Machine-learning estimates, not calculations

With estimated HSE06, we obtain for the Ni_Hf-Y_Si complex in hafnon, HfSiO4 (remark: shallow levels aren't counted) a thermodynamic charge transition level (-3/-4) from the valence band of 6.77 eV. With ML-estimated HSE06, we obtain for Ca on In's site next to Si on In's site in bixbyite In2O3 (remark: shallow levels aren't counted) a +2/+1 thermodynamic level (from VBM) of 0.36 eV.